cubic MgAl2O4(110)/orthorhombic CaB2O4(001) heterojunction
functional: ML-r²SCAN+rVV10 with HSE06 band edges
conduction band offset of MgAl2O4 with respect to CaB2O4: 0.3 eV

monoclinic XeF4(10-2)/tetragonal Cu2ZnSnS4(100) heterojunction
functional: ML-r²SCAN+rVV10 with HSE06 band edges
conduction band offset of XeF4 with respect to Cu2ZnSnS4: 1.0 eV

cubic SrF2(111)/rhombohedral Cs2O(0001) heterojunction
functional: ML-r²SCAN+rVV10 with HSE06 band edges
conduction band offset of SrF2 with respect to Cs2O: -0.2 eV

tetragonal Rb2HgO2(001)/cubic BaS(100) heterojunction, coincidence cell 2
functional: ML-r²SCAN+rVV10 with HSE06 band edges
conduction band offset of Rb2HgO2 with respect to BaS: -0.6 eV

monoclinic Gd3BiO3(100)/cubic BaSnO3(100) heterojunction, coincidence cell 2
functional: ML-r²SCAN+rVV10 with HSE06 band edges
remark: 4f levels left out
conduction band offset of Gd3BiO3 with respect to BaSnO3: 2.1 eV

tetragonal Ba2ZrO4(001)/cubic BAs(110) heterojunction
functional: ML-r²SCAN+rVV10 with HSE06 band edges
conduction band offset of Ba2ZrO4 with respect to BAs: 2.6 eV

cubic KMgF3(100)/tetragonal ZnSb2O6(100) heterojunction
functional: ML-r²SCAN+rVV10 with HSE06 band edges
conduction band offset of KMgF3 with respect to ZnSb2O6: 5.7 eV

orthorhombic CoAsS(120)/cubic InP(110) heterojunction
functional: ML-r²SCAN+rVV10 with HSE06 band edges
conduction band offset of CoAsS with respect to InP: 0.4 eV